Q: What does ML-r2SCAN with HSE06 band edges give for nitrogen at the oxygen position in Mg6TiO8 in Fm-3m (remark: further charges may be stable)?
A: The transition level below conduction band (+1/0) is 4.29 eV.

Q: What does ML-r2SCAN+rVV10 and r2SCAN give for ZnSnAsP in I212121?
A: The largest thickness coupling k2 is 0.00 %.

Task: estimate the ML-r2SCAN meta-GGA result for LiLa3Tm5Pt4 in R-3m.
Answer: interband ε2 (2 eV) 15.4

Q: What does ML-r2SCAN+rVV10 with HSE06 band edges give for the ZnTe(110)/ScFeO3(100) (Pnma) interface?
A: The conduction offset (film less substrate) is 0.58 eV.